Neither calculated nor measured, every value below is a machine-learned model's estimate of what the named method would find. Some random noise has been added.

For a complex of an extra Fe atom on the monolayer and substitutional F on the Mo site at nearest-neighbour separation in monolayer MoTe2, ML-predicted HSE06 gives the association energy (energy released on pairing, with all species neutral) as about 2.1 eV.
In ML-predicted HSE06, the neutral binding energy (referenced to the two isolated neutral defects, positive if pairing is favoured) associated with one Al atom in an interstitial position in the first coordination shell of one Cu atom in an interstitial position in zinc-blende InP is about 0.20 eV.
The ML-predicted HSE06 prediction for the complex binding energy (sum of the two neutral formation energies minus that of the neutral pair) of zinc-blende GaAs containing a single Au interstitial and the Ag_i defect as nearest neighbours is about 1.3 eV.
The ML-predicted HSE06 data give the binding energy for a defect pair in wurtzite ZnO with one Ta atom in an interstitial position next to Ni substituting for Zn (remark: all defects neutral) as 3.4 eV.
The complex binding energy (sum of the two neutral formation energies minus that of the neutral pair) for one Re atom in place of a host Zr atom adjacent to a single Al interstitial in monoclinic ZrO2, according to ML-predicted HSE06, is 4.2 eV.
Q: What is the ML-predicted HSE06 neutral-pair binding energy for a single S atom replacing N with one O atom in place of a host N atom as its nearest neighbour in BN (P63/mmc)? A: 1.86 eV.
In ML-predicted HSE06, the pair binding energy (energy of the isolated neutral defects minus that of the neutral pair) associated with ZnSe with the Cr_i defect sitting right next to the B interstitial is about 3.3 eV.
The ML-predicted HSE06 number for the neutral complex binding energy of an empty B lattice site directly beside the Au-on-B substitution in bulk hexagonal BN is 5.41 eV.
Applied to the first-neighbour pair formed by Sr at a site normally held by B and an empty B lattice site in cubic BN, ML-predicted HSE06 gives the association energy (energy released on pairing, with all species neutral) as 3.1 eV.
The predicted neutral complex binding energy for one Na atom in place of a host Hf atom adjacent to one P atom in place of a host O atom in Hf0.5Zr0.5O2 in hafnia's polar orthorhombic form, with Hf and Zr in alternate (001) planes, using ML-predicted HSE06, is about 5.1 eV.
Based on ML-predicted HSE06, the binding energy (energy released when two neutral defects form a neutral pair) for a complex of one P atom in place of a host Te atom and Re occupying one Cd site at nearest-neighbour separation in zinc-blende CdTe is estimated at 1.87 eV.
When the first-neighbour pair formed by one Cr atom in an interstitial position and one F atom in an interstitial position in rutile GeO2 is treated with ML-predicted HSE06, the neutral-pair binding energy (positive when the pair is more stable than its separate neutral parts) is about 4.32 eV.
Within the ML-predicted HSE06 approximation, the binding energy for Li on the La sublattice adjacent to Si at a site normally held by O in La2O3 (remark: all defects neutral) takes the value 3.75 eV.
